TaSi2(10−11) (C40 type) covered by Ag(001) was studied in ML-r2SCAN+rVV10 (remark: this method failed a lab check), where its interfacial cleavage energy equals 2.26 J/m².